Surrogate-model predictions

Within ML-predicted r2SCAN+rVV10, Pt₂Si(101) on CdZnTe₂(100) [zincblende (110)] (remark: this method failed a lab check: work of separation) is found to have a work of separation of 1 J/m^2.
Within ML-predicted r2SCAN+rVV10, TiSi₂(021) (Cmcm) on FeNi(100) is found to have a work of separation of 3.78 J/m^2.